amorphous In45Ga28Ti27 oxide / ML-DFT (r2SCAN) (remark: a learned potential made the glass) / static dielectric constant: 17.2
non-crystalline PbO-Ta₂O₅ (molar ratio 76.5:23.5) / ML-DFT (r2SCAN) (remark: a learned potential made the glass) / static dielectric constant: 22.1
non-crystalline Ge₅₆Al₂₅S₁₉ / ML-DFT (r2SCAN) (remark: a learned potential made the glass) / static dielectric constant: 16.6
amorphous Si53B25Al22 oxynitride with 6% N / ML-DFT (r2SCAN) (remark: a learned potential made the glass) / static dielectric constant: 4.46